Machine-learning estimates, not calculations

Compound  Space group  Case  Method  Remark  Result
m-zirconium dioxide  -  Ni-Ti pair (Niᵢ–Ti_Zr)  ML-HSE06  shallow levels aren't counted  acceptor ionization energy (0/-) 3.73 eV
4H-silicon carbide  -  Bi-Au pair (Bi_C–Au_C)  estimated HSE06  shallow levels aren't counted  (2+/+) charge transition level below the CBM 2.55 eV
polar orthorhombic hafnia  Pca2₁  Sc-Na pair (Sc_Hf–Na_Hf)  surrogate HSE06  -  binding energy Eb (isolated defects minus complex) for Na_Hf³⁻ + Sc_Hf⁻ → (Na_Hf-Sc_Hf)⁴⁻ -0.43 eV
corundum (aluminum oxide)  -  Cl-As pair (Cl_O–As_Al)  estimated HSE06  -  binding energy Eb (isolated defects minus complex) for As_Al⁺ + Cl_O⁺ → (As_Al-Cl_O)²⁺ 0.02 eV
HfZrO4  Pc  Ga on O's site next to Ti on Zr's site, an ordered alloy  surrogate HSE06  -  binding energy Eb (isolated defects minus complex) for Ga_O²⁻ + Ti_Zr⁻ → (Ga_O-Ti_Zr)³⁻ 0.37 eV